{"formula": "Te73Ge20Se7 glass", "xc": "ML-r2SCAN+D3", "remark": "a learned potential made the glass", "formation energy [eV/atom]": 0.06}
{"formula": "Al2O3-SiO2-TiO2 glass (molar ratio 31.6:36.8:31.6)", "xc": "ML-r2SCAN meta-GGA", "remark": "a learned potential made the glass", "formation energy [eV/atom]": -3.05}
{"formula": "Te51Ge44Ga5 glass", "xc": "ML-r2SCAN+D3", "remark": "a learned potential made the glass", "formation energy [eV/atom]": 0.02}
{"formula": "amorphous As89Sr9Mg2 oxynitride with 39% N", "xc": "ML-r2SCAN meta-GGA", "remark": "a learned potential made the glass", "formation energy [eV/atom]": -1.30}